1. Cu7Ga (space group Fm-3m), (111) surface: ML-r2SCAN ΔE_F* (r2SCAN) -0.49 eV
2. MgPtSb (110) (space group F-43m, no. 216): ML-r2SCAN ΔE_H* (r2SCAN) -0.36 eV
3. Pt2Zn (space group I4/mmm), (411) surface: ML-r2SCAN energy of adsorption of H2O (r²SCAN meta-GGA) -0.49 eV
4. Ta5Nb2W5 (010) (space group C2/m, no. 12): an ML model of the study of adsorption in HSE06+D4 (starting from r2SCAN's structures) HSE06+D4 adsorption energy of oxygen -2.77 eV
5. Y3Pt (100) (space group Pm-3n, no. 223): ML-r2SCAN ΔE_F* (r2SCAN) -3.53 eV
6. CoNiGa2 (110) (space group Fm-3m, no. 225): ML-r2SCAN energy of adsorption of CO (r²SCAN meta-GGA) -1.58 eV
7. TiVB4 (40-41) (space group P6/mmm, no. 191): ML-RPBE DFT-RPBE adsorption energy E_ads of H -0.63 eV
8. Sc4Ge3 (100) (space group I-43d, no. 220): ML-r2SCAN energy of adsorption of CO (r²SCAN meta-GGA) -2.27 eV
9. NiZnP4 (100) (space group P2/c, no. 13): an ML model of the study of adsorption in HSE06 (starting from r2SCAN+rVV10's structures) ΔE_ads(CO) at the HSE06 level -0.50 eV
10. Pb3Se4S2 (103) (space group I422, no. 97): an ML model of the study of adsorption in HSE06 (starting from r2SCAN's structures) ΔE_ads(CO) at the HSE06 level -0.24 eV
11. La3AsTe3 (space group P21/m), (001) surface: an ML model of the study of adsorption in HSE06 (starting from r2SCAN's structures) ΔE_ads(CO) at the HSE06 level -0.38 eV
12. CrFe14Ge (space group Cmmm), (100) surface: ML-r2SCAN energy of adsorption of CO (r²SCAN meta-GGA) -2.06 eV